Throughout this document, values are a machine-learned model's estimates of what the named functional would produce, not calculations or measurements. Some random noise has been added.

The short answer is that the ML-predicted r²SCAN+rVV10 relaxed film-substrate work of separation for In(101) in contact with N-terminated tungsten carbide-structured TaN(0001) across an interface containing Cl at a dose of 4.5e14 cm^-2 (remark: this method has passed no lab check, and failed one on pairs that react) is about 1.8 J m⁻².
This section concerns the interface between Rh(111) and LiF(001) containing a sheet density of 8.1e14 N atoms per cm² (remark: not checked against measurements), whose relaxed separation energy per unit area in ML-predicted DFT (r2SCAN) is 0.1 J m⁻².
ML-predicted DFT (r2SCAN) puts the work of separation (relaxed separated slabs minus the joined interface, per unit area, with the impurity on its preferred side) for Sb(0001) in contact with Ta-terminated Ta$_{2}$N(10-11) across an interface containing N at 7.8 atoms per nm² (remark: not checked against measurements) at about 0.04 J m⁻².
The binding energy (positive if they attract) (between neutral defects) that ML-predicted hybrid DFT (HSE06) assigns to a gold–palladium defect pair (Au(i)–Pd(Ge)) in zinc-blende SiGe (F-43m, No. 216, alloy in an ordered configuration) is 2.1 eV.
System: an interface between OsO$_{2}$ and SiGe(100) containing substitutional Sb on the Si site (remark: an idealized interface); functional: ML-predicted DFT (r2SCAN); segregation energy per atom (most stable interface position minus a position inside the semiconductor): about -1.2 eV.
For an interstitial Li atom attached to the vacancy-dopant cluster Te4V in elemental silicon-I, we find the ML-predicted hybrid DFT (HSE06) capture energy (drop in energy on adding one neutral interstitial to the neutral cluster) to be 0.3 eV.
Next is a C–Sn defect pair (C_Si–Sn_Si) in Si-I, where ML-predicted hybrid DFT (HSE06) puts the binding energy (positive if they attract) (between neutral defects) at 0.77 eV.
